Properties predicted by machine learning for possibly hypothetical materials (not calculations):

## cobalt monocarbide [#156]
ML-r2SCAN results
compression modulus: 289 GPa

## Na2MgCo6Si2O16 [#19]
ML-r2SCAN+U results
G-modulus: 69 GPa

## Zn0.0625Mg0.9375S/AlAs0.25Sb0.75 on InP(001)
ML-HSE06 + spin-orbit coupling results
remark: this method failed a lab check
valence band offset (first layer relative to the second layer): -2.44 eV

## Ba2ZrO4 [#139], Mg_Ba
ML-r2SCAN with HSE06 band edges results
remark: further charges may be stable
transition level ε(0/+) measured from the VBM: 0.87 eV